Read every value below as a machine-learned estimate of what the stated method would give, not as a calculation or measurement. Some random noise has been added.

For a pair made of Ga on a lattice site and Cl on a lattice site in diamond-cubic germanium, the binding energy (neutral defects, positive if bound) at the ML-estimated HSE06 level of theory is 0.9 eV.
We consider beryllium incorporated on the germanium sublattice adjacent to hafnium incorporated on the germanium sublattice in zinc-blende Si0.5Ge0.5 (F-43m, an ordered alloy), for which the ML-estimated HSE06 pairing energy for neutral pair from neutral constituents (> 0 is attractive) is 0.4 eV.
The ML-estimated HSE06 value of the interstitial trapping energy for the dopant-decorated vacancy MgV in Si after capturing an interstitial Hf atom (remark: all defects neutral) is 3.2 eV.
System: the defect in diamond-cubic Ge (Fd-3m, no. 227) made by adding a single Ag interstitial to a vacant site bordered by three Si in substitutional positions; functional: ML-estimated HSE06; interstitial trapping energy (energy before capture minus energy after, neutral charge states throughout): 4.0 eV.
ML-estimated HSE06 | Mn on Ge's site next to Sc on Ge's site in zinc-blende SiGe (F-43m, an ordered alloy) | binding energy Eb (isolated defects minus complex) for neutral defects | 0.9 eV
Checked the ML-estimated HSE06 interstitial binding energy (relative to the existing neutral cluster and a distant neutral interstitial, positive if bound) for N at an interstitial site held at a vacancy decorated with four Sb on adjacent substitutional sites in diamond cubic Si and got 0.9 eV.
Estimated capture energy (drop in energy on adding one neutral interstitial to the neutral cluster) for the Mn interstitial attached to a monovacancy with three Bi substituted in its first shell in diamond cubic Si (Fd-3m, No. 227) (ML-estimated HSE06): 1.48 eV.
For the dopant-decorated vacancy N3BeV in germanium, the cluster binding energy (isolated neutral vacancy and dopants minus the neutral cluster) expected from ML-estimated HSE06 is 6.0 eV.
ML-estimated HSE06 puts the binding energy (positive if they attract) (between neutral defects) for Au on Ge's site next to interstitial Fe in diamond-cubic Ge (Fd-3m) at about 1.4 eV.
Method: ML-estimated HSE06; property: binding energy for neutral defects (isolated defects minus complex); structure: boron on the germanium site adjacent to a hafnium interstitial in zinc-blende GeSi (No. 216, ordered mixed crystal); value: about 1.6 eV.
Q: What is the ML-estimated HSE06 stepwise interstitial binding energy for the vanadium interstitial bound to a complex of one vacancy and two Sb on adjoining lattice sites in diamond cubic Si (remark: all defects neutral)? A: 2.2 eV.
The ML-estimated HSE06 Eb (> 0 is attractive) for neutral defects for the Cl_Si–Ni_Si pair in diamond cubic Si is 2.33 eV.
Our ML-estimated HSE06 estimate of the capture energy (drop in energy on adding one neutral interstitial to the neutral cluster) for a single O interstitial held at a vacant site bordered by four Sb in substitutional positions in silicon (Si) is about 0.4 eV.
ML-estimated HSE06 predicts the cumulative binding energy for a vacancy with one Mg and one Te on neighbouring lattice sites in diamond cubic Si (Fd3̄m) (remark: all defects neutral) to be 6.0 eV.
Based on ML-estimated HSE06, the binding energy (positive if they attract) (between neutral defects) for interstitial Ru next to interstitial Sc in zinc-blende SiGe (F-43m, an ordered alloy) is estimated at 1.5 eV.
As for the H(Si)–Re(Si) center in diamond cubic silicon, the binding energy E_b for neutral pair from neutral constituents (positive if bound) with ML-estimated HSE06 comes out at about 2.23 eV.
The ML-estimated HSE06 functional places the binding energy (positive if they attract) (between neutral defects) for a nitrogen substitutional next to a nickel substitutional in germanium at 1.28 eV.
